Machine-learning estimates for real and hypothetical materials

We ran ML-HSE06 hybrid DFT on Cr at the Ge position (Cr(Ge)) in In2GeSe2 (R3m, No. 160) (remark: further charges may be stable) and found that its acceptor ionization energy (0/-1) is 0.5 eV.
When Co at the Mg position (Co(Mg)) in calcium magnesium arsenide Ca2MgAs2 (Cmc21, No. 36) is calculated with ML-HSE06 hybrid DFT (remark: further charges may be stable), the acceptor ionization energy (0/-1) is 1.1 eV.
When the H vacancy (V(H)) in rubidium zirconium hydride Rb2ZrH6 (Ama2, No. 40) is calculated with ML-HSE06 hybrid DFT (remark: further charges may be stable), the acceptor ionization energy (0/-1) is 4.0 eV.
When Be at the Si position (Be(Si)) in SiC (silicon carbide) (F-43m, No. 216) is calculated with ML-r2SCAN meta-GGA (remark: further charges may be stable), the acceptor ionization energy (0/-1) is 0.4 eV.
We ran ML-r2SCAN with HSE06 band edges on Mg on Al's site in LiAlGe (F-43m) (remark: further charges may be stable) and found that its acceptor ionization energy (0/-1) is 0.0 eV.
We ran ML-r2SCAN with HSE06 band edges on Ti at the N position (Ti(N)) in lanthanum gallium nitride La2GaN3 (C2/c, No. 15) (remark: further charges may be stable) and found that its acceptor ionization energy (0/-1) is 1.9 eV.
We ran ML-r2SCAN+rVV10 with HSE06 band edges on Co at the Sn position (Co(Sn)) in magnesium zinc tin arsenide MgZnSn2As4 (I-4, No. 82) (remark: further charges may be stable) and found that its acceptor ionization energy (0/-1) is 0.4 eV.
When vanadium at the Ga position in gallium aluminum oxide GaAl3O6 (R-3, No. 148) is calculated with ML-r2SCAN with HSE06 band edges (remark: further charges may be stable), the acceptor ionization energy (0/-1) is 5.4 eV.
We ran ML-HSE06 hybrid DFT on As on S's site in SrRh2Ge4S6 (Pbca) (remark: further charges may be stable) and found that its acceptor ionization energy (0/-1) is 0.3 eV.
We ran ML-HSE06 hybrid DFT on Mg at the Sc position (Mg(Sc)) in ScB7N8 (Cm, No. 8) (remark: further charges may be stable) and found that its acceptor ionization energy (0/-1) is 0.7 eV.
We ran ML-r2SCAN with HSE06 band edges on Cr at the Al position (Cr(Al)) in CdAl4As4Se (R3m, No. 160) (remark: further charges may be stable) and found that its acceptor ionization energy (0/-1) is 1.3 eV.
When In on O's site in BaGe(PO4)2 (C2/m) is calculated with ML-r2SCAN with HSE06 band edges (remark: further charges may be stable), the acceptor ionization energy (0/-1) is 4.5 eV.